Machine-learning estimates, not calculations

[ML-estimated r2SCAN] TiN, Bi(N) diffusing via V(N), rock-salt: rate-limiting migration barrier = 3.88 eV
[ML-predicted r2SCAN] HfO2 (P21/c), interstitial Br carrying total charge +3, monoclinic: long-range migration barrier = 2.42 eV
[estimated r2SCAN] ZnS, +1 state of interstitial F atoms, zinc-blende: migration barrier = 1.36 eV
[ML-predicted r2SCAN] θ-Al2O3, vacancy-mediated As_O (V_O partner) carrying total charge -1: long-range migration barrier = 4.2 eV
[estimated r2SCAN] ZnSe, +2 state of interstitially diffusing Pt, zinc-blende: migration barrier = 0.78 eV
[estimated r2SCAN] garnet Y3Al5O12, Ga_int [+1]: migration barrier = 0.61 eV
[ML-HSE06] ZnO, Ni_Zn + V_Zn complex carrying total charge -1, wurtzite: rate-limiting migration barrier = 1.1 eV
[ML-r2SCAN] TiO2 (I41/amd), Mn_i with charge +2, anatase: migration energy = 0.77 eV